Learned estimates of DFT results (not first-principles results)

[ML-r2SCAN meta-GGA] Tl2In3IrF15 [P4/mmm]: total (electronic + ionic) dielectric constant = 10
[ML-r2SCAN meta-GGA] Ru5HgSi2Sn4 [Pmc21]: ΔEf = -0.2 eV/atom